Learned estimates of DFT results for known or invented materials

Ag2GeS3 [No. 58], 300 K by ML-r2SCAN+rVV10 → κ_lat without phonon-isotope scattering 0.44 W/m·K
CuY2O4 [No. 64] by ML-HSE → estimated band gap 3.02 eV
amorphous Si54Zr17S15La14 oxide by ML-r2SCAN+rVV10 (remark: a learned potential made the glass) → E-modulus 65 GPa
MnAs2O4 [P42/mbc], at 300 K by ML-r2SCAN+U → κ_lat without phonon-isotope scattering 3.7 W/m·K
MgS1−xSex (x = 0.125)/In0.0625Al0.25Ga0.6875As on GaAs(001) by ML-HSE06 + SOC (remark: this method failed a lab check) → conduction band lineup (second layer measured from the first layer) -0.30 eV
In2Ba3P4 [No. 15], La atom occupying a Ba lattice site (La_Ba), under the most favorable growth conditions for the defect by ML-r2SCAN+rVV10 with HSE06 band edges (remark: further charges may be stable) → formation energy for E_F in the middle of the band gap 0.47 eV
CsSn5Sb12Pd4Pt2 [I-4m2] by ML-r2SCAN, from the Fermi surface → average plasma frequency 2.58 eV
β-AlGaO3/β-(AlxGa1−x)2O3 (x = 0.375) on β-Al0.25Ga1.75O3(010) by an ML model of a dielectric-dependent hybrid + SOC (remark: this method failed a lab check) → valence band lineup (first layer measured from the second layer) -0.03 eV